# Properties predicted by machine learning for materials that may not exist (not calculations)

ML-r²SCAN gives the (10-11) surface of YScTe3 in P-3 an E_ads(H) from r2SCAN of 0.74 eV.

ML-r2SCAN+rVV10 with HSE06 band edges predicts that ML Bi2Te3 contacted by Ta(110) (remark: this method failed a lab check) has a Schottky barrier height for electrons of -0.55 eV.

ML-r2SCAN+rVV10 predicts that I4/mmm HfH2(101) on Pbca HfO2(010) (remark: this method failed a lab check) has a work of separation of 2.05 J/m².

ML-HSE06, on the structure from r2SCAN+U gives Mg2TlWO6 in P21/c an ion-clamped dielectric constant from the HSE06 hybrid functional of 4.77.

ML-r²SCAN predicts that holmium dodecaboride (HoB12) in Fm-3m has a bulk resistivity at room temperature of 9.3 micro-ohm cm.

ML-RPBE gives the (001) surface of Ge6Ac3Sr2 in C2/m an O adsorption energy (RPBE) of -1.30 eV.

ML-r2SCAN with HSE06 band edges predicts that the Hf2Pd–GaAs(110) interface (remark: this method failed a lab check) has a Schottky barrier height for electrons of 0.43 eV.

ML-r²SCAN gives Cu3Pt on an a-Al2O3 substrate, interfacial oxygen 4.5 nm⁻² (remark: a learned potential made the glass; this method failed a lab check) an effective work function of 5.90 eV.